Machine-learning estimates, not calculations

| crystal | space group | system | theory | result |
|---|---|---|---|---|
| Y2O3 | - | B in interstitial configuration, q = +3, bixbyite | ML-predicted r2SCAN | long-range migration barrier 2.02 eV |
| Ge | - | P_Ge + V_Ge complex carrying total charge -1, diamond-cubic | estimated HSE06 | long-range migration barrier 1.58 eV |
| SnO | P4/nmm | Ta migration by the interstitial mechanism, tetragonal, charge 0 | ML-estimated r2SCAN | diffusion barrier 1.13 eV |
| hafnon, HfSiO4 | - | diffusing Ag interstitials carrying total charge +2 | estimated r2SCAN | diffusion barrier 0.29 eV |
| GaSb | - | Cd substituting Ga and migrating via a Ga vacancy in the +2 charge state, zinc-blende | ML-estimated r2SCAN | activation energy for migration 1.66 eV |
| GaP | - | Cd atom at an interstitial site in the 0 charge state, zinc-blende | estimated HSE06 | energy barrier for diffusion (excluding formation) 0.88 eV |
| Pt | Fm-3m | vacancy-mediated N diffusion, fcc, on Pt's site, paired with a vacancy of Pt | surrogate r2SCAN | diffusion barrier 0.96 eV |
| ZrSiO4 | I41/amd | S_i, q = +2, zircon-type | ML-r2SCAN | migration barrier 1.33 eV |
| CoSi2 | Fm-3m | Se(Co) diffusing via V(Co), fluorite-type | ML-r2SCAN | hopping barrier for long-range diffusion 3.22 eV |
| tetragonal ZrO2 | - | Au on interstitial sites in charge state +3 | estimated HSE06 | energy barrier for diffusion (excluding formation) 2.27 eV |
| wurtzite ZnO | - | interstitial Sn atoms [0] | ML-predicted r2SCAN | hopping barrier for long-range diffusion 0.91 eV |
| SiC | F-43m | interstitially diffusing Cr in the 0 charge state, 3C | estimated r2SCAN | migration barrier 3.05 eV |
| Ga2O3 | C2/m | Mn migration by the interstitial mechanism, β-phase, charge 0 | ML-HSE06 | energy barrier for diffusion (excluding formation) 0.12 eV |
| Si | Fd-3m | migration of interstitial Hf, diamond-cubic, charge +2 | ML-estimated r2SCAN | migration barrier 1.83 eV |
| BN | F-43m | +2 state of the Cd interstitial, zinc-blende | estimated HSE06 | diffusion barrier 1.62 eV |
| ZnS | F-43m | Ni migration by the interstitial mechanism, zinc-blende, charge +2 | estimated r2SCAN | migration barrier 0.75 eV |
| zinc-blende ZnTe | - | H atom at an interstitial site carrying total charge +1 | estimated r2SCAN | migration barrier 0.5 eV |
| TiO2 | - | Fe_Ti with a neighbouring V_Ti with charge 0, anatase | ML-estimated r2SCAN | kinetic barrier to long-range diffusion 2.29 eV |
| wurtzite GaN | - | vacancy-mediated Te_N (V_N partner) carrying total charge +2 | ML-predicted HSE06 | kinetic barrier to long-range diffusion 4.34 eV |
| CdTe | F-43m | migration of interstitial Ti, zinc-blende, charge 0 | estimated HSE06 | migration energy 0.92 eV |
| bulk 2H-MoS2 | - | He interstitial with charge +2 | ML-estimated HSE06 | migration enthalpy 0.92 eV |
| ZnSe | F-43m | Fe(i), q = +2, zinc-blende | surrogate r2SCAN | migration barrier 0.64 eV |
| HfO2 | - | -6 state of the Cd_Hf–V_Hf complex, monoclinic | ML-predicted HSE06 | migration barrier 2.36 eV |
| AlAs | - | substitutional Ga on the As sublattice diffusing with a As vacancy with charge +3, zinc-blende | estimated r2SCAN | long-range migration barrier 2.26 eV |
| CaF2 | Fm-3m | In interstitial with charge +1, fluorite-type | surrogate r2SCAN | long-range migration barrier 1.16 eV |
| wurtzite BeO | - | Hf in interstitial configuration [+2] | ML-estimated r2SCAN | migration barrier 1.62 eV |
| NiSi2 | Fm-3m | vacancy-mediated In diffusion, fluorite-type, on Si's site, paired with a vacancy of Si | surrogate r2SCAN | migration enthalpy 1.98 eV |
| La2O3 | P-3m1 | migration of interstitial Ba, hexagonal, charge +2 | ML-estimated r2SCAN | long-range migration barrier 1.31 eV |
| WSe2 | P63/mmc | migration of interstitial Zr, bulk 2H, charge 0 | estimated HSE06 | activation energy for migration 1.75 eV |
| WS2 | P63/mmc | P_i in the +1 charge state, bulk 2H | surrogate r2SCAN | energy barrier for diffusion (excluding formation) 0.97 eV |
| InGaZnO4 | P2/m | Ta atom at an interstitial site [+3], ordered crystalline | ML-estimated r2SCAN | hopping barrier for long-range diffusion 1.17 eV |
| InP | - | W interstitial [+1], zinc-blende | ML-r2SCAN | rate-limiting migration barrier 1.06 eV |